Estimated by a model fitted to DFT

compound  method  remark  ideal work of separation [J/m²]
KCl(100) (Fm-3m)/Ba2ZnSb2(010) (Ibam)  surrogate r2SCAN+rVV10  -  0.31
I4/mcm Co2B(110) on P-6m2 NbN(10-11)  surrogate r2SCAN+rVV10  -  4.07
SrAg5(0001) (P6/mmm)/NaBiO3(0001) (R-3)  surrogate r2SCAN+rVV10  this method failed a lab check: work of separation  2.48
HfSi(110) (Pnma)/K3AuO(100) (Pm-3m)  surrogate r2SCAN+rVV10  this method failed a lab check: work of separation  0.82
Fd-3m Si(100) on I41/a CaMoO4(001)  surrogate r2SCAN+rVV10  -  1.49
YPt2(110) (Fd-3m)/Pt(110) (Fm-3m)  surrogate r2SCAN+rVV10  -  4.61
MgTe2O5(001) (Pbcn)/SrO(100) (Fm-3m)  surrogate r2SCAN+rVV10  -  0.49
CuGaSe2(101) (I-42d)/LaVO4(010) (P2_1/c)  surrogate r2SCAN+rVV10  -  0.43
TiAlN2(110) (P4/mmm) [rock salt (100)]/WB(001) (I4_1/amd)  surrogate r2SCAN+rVV10  -  2.12
Mg(0001) (P6_3/mmc)/YGe(111) (Cmcm)  surrogate r2SCAN+rVV10  -  1.3
I4/mcm Fe2B(001) on I4/mmm Li2CN2(100)  surrogate r2SCAN+rVV10  this method failed a lab check: work of separation  0.81
LaPt2(110) (Fd-3m)/KMgH3(110) (Pm-3m)  surrogate r2SCAN+rVV10  this method failed a lab check: work of separation  1.63
Mo3Ga(110) (Pm-3n)/CaMgC2O6(10-11) (R-3)  surrogate r2SCAN+rVV10  this method failed a lab check: work of separation  0.9
YIr2(100) (Fd-3m)/YPt3(110) (Pm-3m)  surrogate r2SCAN+rVV10  -  4.1
Fm-3m TiC(100) on Fm-3m Ag(100)  surrogate r2SCAN+rVV10  -  1.65
Al3Sc(111) on a N-ended MoN(11−20) (δ-MoN structure) substrate  surrogate r2SCAN+rVV10  this method has passed no lab check, and failed one on pairs that react  2.5
TaN(10-10) (P-6m2)/SrRuO3(010) (Pnma)  surrogate r2SCAN+rVV10  -  2.41
Be(0001) on HfSi(210) (FeB structure)  surrogate r2SCAN+rVV10  this method has passed no lab check, and failed one on pairs that react  2.8
TiTc(100) (Pm-3m)/Pt(111) (Fm-3m)  surrogate r2SCAN+rVV10  -  5.3
NdHg(110) (Pm-3m)/TaSb2(001) (C2/m)  surrogate r2SCAN+rVV10  -  2.46
BeO2H2(001) (P2_12_12_1)/Ba2PdF6(100) (Cmce)  surrogate r2SCAN+rVV10  -  1.61
MgSe(100) (Fm-3m)/Ca3Ti2O7(100) (Cmc2_1)  surrogate r2SCAN+rVV10  -  1.46
Ta3AlC2(0001) (P6_3/mmc)/VRh3(111) (Pm-3m)  surrogate r2SCAN+rVV10  -  5.66
Pnma LaLuO3(100) on I41/a BaWO4(001)  surrogate r2SCAN+rVV10  -  1.02
YNi2(111) (Fd-3m)/Nd(0001) (P6_3/mmc)  surrogate r2SCAN+rVV10  -  2.38
Ga2O3(0001) (R-3c)/Ge4As2Te7(0001) (R-3m)  surrogate r2SCAN+rVV10  -  0.48
Zr5Te4(100) (I4/m)/Mo(111) (Im-3m)  surrogate r2SCAN+rVV10  -  2.4
Pm-3m MgPd(110) on Pm-3m LuMg(100)  surrogate r2SCAN+rVV10  -  2.65
LiPd(0001) (P-6m2)/MgNb2O6(010) (Pbcn)  surrogate r2SCAN+rVV10  this method failed a lab check: work of separation  1.71
ScAl3(111) (Pm-3m)/CaCd2As2(0001) (P-3m1)  surrogate r2SCAN+rVV10  this method failed a lab check: work of separation  1.13
FeSe2(101) (Pnnm)/KNbO3(100) (Amm2)  surrogate r2SCAN+rVV10  -  0.3
Pnma IrSi(011) on I4/mmm MoSi2(101)  surrogate r2SCAN+rVV10  -  3.04